SiTeO (Cm, #8), (010)-oriented surface, from the bulk band edges by ML-hybrid DFT (HSE06) -> ionization energy 6.26 eV
Ca$_{2}$Pt$_{3}$O$_{8}$ (C2/m, #12), (111)-oriented surface, from the bulk band edges by ML-DFT (r2SCAN) -> ionization energy 5.48 eV